Machine-learning estimates, not calculations

| Formula | Space group | System | Functional | Remark | Result |
|---|---|---|---|---|---|
| diamond-cubic Ge | Fd-3m | Br occupying one Ge site in the first coordination shell of one K atom in an interstitial position | estimated HSE06 | shallow levels aren't counted | thermodynamic charge transition level (+2/+1) from the valence band 0.35 eV |
| bixbyite Y2O3 | - | Sn on Y's site next to interstitial Co | surrogate HSE06 | shallow levels aren't counted | 0/-1 level relative to the VBM 4.49 eV |